| Formula | Symmetry | Method | Real part of the complex refractive index at 589 nm |
|---|---|---|---|
| Ca2BaLi2S4 | #12 | ML-r2SCAN+rVV10 shifted to the HSE06 gap | 2.20 |